Surrogate-model predictions for known or invented materials (not first-principles results).

interface between crystalline Ir$_3$Pt and Al$_2$O$_3$ / ML-r2SCAN meta-GGA (remark: a learned potential made the glass) / unrelaxed W$_{sep}$: 1.2 J m-2
TlCu$_3$In$_7$Te$_{12}$Cl (R3), (01$\bar{1}$2) slab / ML-r2SCAN+rVV10 / surface energy per unit area: 0.4 J m-2